monoclinic Mg₈Zn₄N₃F₁₅ in C2/m, monoclinic / ML-DFT-r2SCAN / second-order elastic constant C66 54 GPa
CuPd(110) on NaTaO3(001) (orthorhombic perovskite structure) / ML-r2SCAN+rVV10 (remark: this method failed a lab check) / work of adhesion W_ad (at most 2γ_metal) 0.9 J/m^2
tetragonal Ca₂NiGa₃Ge₄ in P4̄m2, tetragonal / ML-DFT-r2SCAN / second-order elastic constant C66 25 GPa
hexagonal GeC (germanium carbide) in P6₃mc, hexagonal / ML-DFT-r2SCAN / maximum piezoelectric energy-harvesting figure of merit (FOM) 0.0 GPa